A fitted model's guesses for materials that may not exist (not first-principles results)

crystal & method & remark & Young's modulus [GPa] \\
\hline
non-crystalline La$_{26.1}$Al$_{4.2}$Si$_{4.2}$Hf$_{3.8}$O$_{61.6}$ & ML-r2SCAN+rVV10 & a learned potential made the glass & 87 \\
non-crystalline silver-arsenic-selenium (7 at.% Ag, 47 at.% As and 46 at.% Se) & ML-r2SCAN+rVV10 & a learned potential made the glass & 21 \\
non-crystalline Hf$_{15.5}$Si$_{12.6}$Al$_{7.9}$O$_{56.4}$N$_{7.7}$ & ML-r2SCAN+rVV10 & a learned potential made the glass & 126 \\
non-crystalline Zr$_{24.9}$Al$_{10.2}$O$_{65}$ & ML-r2SCAN+rVV10 & a learned potential made the glass & 144 \\
non-crystalline antimony-tellurium-sulfur (66 at.% Sb, 30 at.% Te and 4 at.% S) & ML-r2SCAN+rVV10 & a learned potential made the glass & 26 \\
non-crystalline Zn$_{12.2}$In$_{11.4}$Ge$_{8.9}$Al$_{8.1}$O$_{59.3}$ & ML-r2SCAN+rVV10 & a learned potential made the glass & 99 \\
non-crystalline germanium-arsenic-antimony-tellurium (22 at.% Ge, 30 at.% As, 26 at.% Sb and 22 at.% Te) & ML-r2SCAN+rVV10 & a learned potential made the glass & 32 \\
non-crystalline iron-aluminum-silicon (25 at.% Fe, 7 at.% Al and 68 at.% Si) & ML-r2SCAN & a learned potential made the glass; the modulus is about 15% above a fully relaxed glass's & 141 \\